{"formula": "BiGaO3", "sg": "R3c", "xc": "ML-r2SCAN+rVV10", "ΔEf [eV per atom]": -1.7}
{"formula": "PbMg3Zn12Se16", "sg": "I-4m2", "xc": "ML-HSEsol", "ΔEf [eV per atom]": -0.9}